Surrogate-model predictions

When N on O's site next to Sn on Hf's site in HfO2 (Pca21) is calculated with ML-predicted DFT-HSE06, the binding energy (positive if they attract) (N_O(+5) + Sn_Hf(0) → N_O–Sn_Hf(+5)) is 0.69 eV.
When Ru migration by the interstitial mechanism in CdTe (F-43m) (zinc-blende, charge +3) is calculated with estimated DFT-r2SCAN, the migration barrier is 0.97 eV.
When Ti migration by the interstitial mechanism in GaSb (F-43m) (zinc-blende, charge +1) is calculated with ML-estimated DFT-HSE06, the migration barrier is 1.39 eV.
We ran ML-DFT-HSE06 on Cr at an interstitial site neighboring Pt at a substitutional site in diamond cubic Si (Fd-3m) (remark: shallow levels aren't counted) and found that its transition level above valence band (+1/0) is 0.36 eV.
We ran ML-DFT-HSE06 on W on the In site neighboring Cl on the O site in bixbyite In2O3 and found that its binding energy (positive if they attract) (between neutral defects) is -0.73 eV.
When Cl at an interstitial site neighboring Ba on the Ga site in zincblende AsGa (F-43m) is calculated with surrogate DFT-HSE06 (remark: shallow levels aren't counted), the transition level above valence band (+2/+1) is 0.01 eV.
When N on O's site next to Zn on Ti's site in anatase TiO2 (I41/amd) is calculated with ML-DFT-HSE06, the binding energy (positive if they attract) (Fermi level at the conduction band's bottom) is -0.17 eV.
We ran estimated DFT-HSE06 on Si on Zr's site next to interstitial Ni in monoclinic ZrO2 (P21/c) and found that its binding energy (positive if they attract) (Si_Zr(-2) + Ni_i(0) → Si_Zr–Ni_i(-2)) is 1.28 eV.
We ran surrogate DFT-r2SCAN on vacancy-assisted diffusion of substitutional Ru on C sites in diamond-cubic C (Fd-3m) (q = -2) and found that its migration barrier is 7.55 eV.
We ran estimated DFT-HSE06 on Cu at an interstitial site neighboring O on the Se site in 2H-Se2W (P6_3/mmc) and found that its binding energy (positive if they attract) (O_Se(0) + Cu_i(+1) → O_Se–Cu_i(+1)) is 0.06 eV.
When Mo on the Ge site neighboring Al on the Ge site in rutile GeO2 is calculated with estimated DFT-HSE06, the binding energy (positive if they attract) (Al_Ge(-1) + Mo_Ge(+2) → Al_Ge–Mo_Ge(+1)) is 0.95 eV.
We ran ML-estimated DFT-HSE06 on Ag on Ga's site next to La on Ga's site in zinc-blende GaP (F-43m) and found that its binding energy (positive if they attract) (Fermi level at the conduction band's bottom) is 0.07 eV.
When a Si vacancy neighboring an O-on-Si antisite in α-quartz O2Si (P3_221) is calculated with ML-estimated DFT-HSE06, the binding energy (positive if they attract) (O_Si(+2) + v_Si(0) → O_Si–v_Si(+2)) is 1.85 eV.
We ran estimated DFT-HSE06 on a Zn vacancy neighboring Be on the Zn site in B4 OZn (remark: shallow levels aren't counted) and found that its transition level above valence band (+1/0) is 0.35 eV.
We ran ML-predicted DFT-r2SCAN on diffusion of interstitial Pd in rhombohedral AlLaO3 (R-3c) (q = 0) and found that its migration barrier is 1.23 eV.
We ran surrogate DFT-HSE06 on Mo on the Sn site neighboring Mg on the Sn site in alpha-OSn and found that its binding energy (positive if they attract) (Mg_Sn(-2) + Mo_Sn(+2) → Mg_Sn–Mo_Sn(0)) is 1.12 eV.
We ran estimated DFT-HSE06 on Ge on Al's site next to Mn on Al's site in wurtzite AlN (P63mc) and found that its binding energy (positive if they attract) (between neutral defects) is 3.54 eV.
We ran estimated DFT-HSE06 on an Al vacancy neighboring C on the O site in sapphire (Al2O3) (remark: shallow levels aren't counted) and found that its transition level above valence band (-3/-4) is 5.44 eV.
We ran ML-predicted DFT-HSE06 on vacancy-assisted diffusion of substitutional Cu on B sites in zincblende BN (F-43m) (q = -5) and found that its migration barrier is 2.79 eV.
When Ta on the Hf site neighboring Ta on the Hf site in ordered Hf0.5Zr0.5O2 (Pc) (an ordered alloy) is calculated with ML-predicted DFT-HSE06, the binding energy (positive if they attract) (Ta_Hf(-1) + Ta_Hf(0) → Ta_Hf–Ta_Hf(-1)) is 0.28 eV.
When Ca on Ti's site next to a vacancy of O in tetragonal SrTiO3 (I4/mcm) is calculated with ML-estimated DFT-HSE06, the binding energy (positive if they attract) (between neutral defects) is 5.42 eV.
When a C-on-Si antisite neighboring As on the C site in 4H-CSi is calculated with ML-predicted DFT-HSE06 (remark: shallow levels aren't counted), the transition level above valence band (+1/0) is 3 eV.
When Hf on the Ga site neighboring Ca on the Ga site in wurtzite GaN is calculated with surrogate DFT-HSE06 (remark: shallow levels aren't counted), the transition level above valence band (+1/0) is 0.15 eV.
We ran ML-DFT-HSE06 on W on the Mo site neighboring Fe on the Mo site in 2H-MoS2 (P6_3/mmc) and found that its binding energy (positive if they attract) (Fe_Mo(0) + W_Mo(0) → Fe_Mo–W_Mo(0)) is -0.16 eV.